Surrogate-model predictions

P63/mmc Ti2GaN(0001) on Pmmn CuTe(001); estimated r2SCAN+rVV10; ideal work of separation (W_sep): 2.23 J/m2
Im-3m Ta(110) on I-42d AgAlTe2(110); estimated r2SCAN+rVV10 (remark: this method failed a lab check: work of separation); ideal work of separation (W_sep): 2.19 J/m2